All values below are estimates from a machine-learned model of what the named method would give, not calculations or measurements. Some random noise has been added.

The ML-predicted HSE06 functional places the binding energy (neutral pair relative to its separate neutral parts, positive if bound) for the first-neighbour pair formed by interstitial vanadium and the W interstitial in Si at 1.3 eV.
Estimated binding energy of the added interstitial for a dopant-vacancy complex of composition Sn3V in germanium after capturing an extra Co atom between lattice sites (remark: all defects neutral) (ML-predicted HSE06): 2.29 eV.
For the binding energy of a substitutional Re atom and the Bi-on-Ge substitution in adjacent positions in the germanium lattice (remark: all defects neutral), ML-predicted HSE06 yields 0.98 eV.
The incremental interstitial binding energy for a single Pt interstitial trapped by a single C2V defect in Si (Fd-3m) (remark: all defects neutral), according to ML-predicted HSE06, is 4.57 eV.
Entry for a single Al atom replacing Ge immediately neighbouring a single Hf atom replacing Ge in Ge (remark: all defects neutral): ML-predicted HSE06 binding energy = about -0.4 eV.
Using ML-predicted HSE06, we find that the binding energy (drop in energy from two distant neutral defects to one neutral pair) for the Zn interstitial paired with one B atom in place of a host Si atom at nearest-neighbour distance in SiGe, ordered as zinc blende (the real alloy is random) is 1.2 eV.
